The following values are all machine-learning estimates of the named functional's results, rather than calculations or measurements. Some random noise has been added.

With the ML-estimated HSE06 functional, the neutral-pair binding energy (positive when the pair is more stable than its separate neutral parts) for an interstitial Ta atom trapped at the V_O defect in orthorhombic Si2N2O works out to 3.5 eV.
Note that the ML-estimated HSE06 binding energy (separated minus paired, all defects neutral) for the first-neighbour pair formed by an added O atom on top of the layer and Be substituting for Te in monolayer MoTe2 is about 2.5 eV.
The ML-estimated HSE06 number for the pair binding strength (energy by which the neutral pair lies below its separate neutral constituents) of Ba on the Zr sublattice directly beside Ag on the Si sublattice in ZrSiO4 is -0.42 eV.
For the 1NN complex of P occupying one La site with an empty Al lattice site in rhombohedral LaAlO3, the ML-estimated HSE06 pair stabilization energy (energy saved by combining two neutral defects into a neutral complex) is 5.26 eV.
The pairwise binding energy for interstitial Ag immediately neighbouring an extra Au atom between lattice sites in rock-salt MgO (remark: all defects neutral), according to ML-estimated HSE06, is 5.1 eV.
Q: What is the ML-estimated HSE06 pair stabilization energy (energy saved by combining two neutral defects into a neutral complex) for interstitial Ta paired with a single Ge atom replacing W at nearest-neighbour distance in bulk 2H-WS2? A: 2.5 eV.
For one W atom in an interstitial position and a single Ba atom replacing Al side by side in Al2O3 (C2/m) (remark: all defects neutral), the binding energy expected from ML-estimated HSE06 is about 5.6 eV.
